Estimated by a model fitted to DFT

* monoclinic HfO2 [P21/c], Co at an interstitial site with the Ta-on-Hf substitution as its nearest neighbour: surrogate HSE06 energy gain upon Ta_Hf(0) + Co_i(0) → Ta_Hf–Co_i(0) 0.43 eV
* 4H-SiC [P63mc], Au substituting for Si immediately neighbouring one Cl atom in place of a host C atom: surrogate HSE06 (remark: shallow levels aren't counted) -1/-2 thermodynamic level (from VBM) 3.01 eV